# Output of a DFT surrogate for real and hypothetical materials

[ML-r²SCAN with HSE06 band edges] Ta2Co/AlGaN2 (000-1) stack (remark: this method failed a lab check): electron Schottky barrier = 1.67 eV
[ML-r²SCAN with HSE06 band edges] Pd2B on ZnSe(110) (remark: this method failed a lab check): electron Schottky barrier = 1.00 eV
[ML-r²SCAN with HSE06 band edges] TiCo3/ZnSe (110) stack (remark: this method failed a lab check): electron Schottky barrier = 0.67 eV
[ML-r²SCAN with HSE06 band edges] CoSi2/ZnO (10-10) stack (remark: this method failed a lab check): electron Schottky barrier = -0.15 eV
[ML-r²SCAN with HSE06 band edges] ReB2/β-Ga2O3 (100) stack (remark: this method failed a lab check): electron Schottky barrier = 0.17 eV
[ML-r²SCAN with HSE06 band edges] Cu3Se2 on 4H-SiC(000-1) (remark: this method failed a lab check): electron Schottky barrier = 1.78 eV
[ML-r²SCAN with HSE06 band edges] Ni3Sn4/6H-SiC (0001) stack (remark: this method failed a lab check): electron Schottky barrier = 1.18 eV
[ML-r²SCAN with HSE06 band edges] Ta2C/Si (111) stack (remark: this method failed a lab check): electron Schottky barrier = 0.39 eV